{"formula": "cubic FeHf₂S₄", "sg": "Fd3̄m", "xc": "ML-DFT (r2SCAN)", "B_0 [GPa]": 91}
{"formula": "rhombohedral Sc₂ZnGeO₆", "sg": "R3̄", "xc": "ML-r2SCAN+U", "effective mass of electrons [m0]": 1.4}
{"formula": "K2MgSiS4", "sg": "C2", "xc": "ML-r2SCAN+rVV10", "B_0 [GPa]": 25}
{"formula": "RbVHf2O7", "sg": "P21/c", "xc": "ML-r2SCAN+rVV10", "predicted band gap E_g [eV]": 3.2}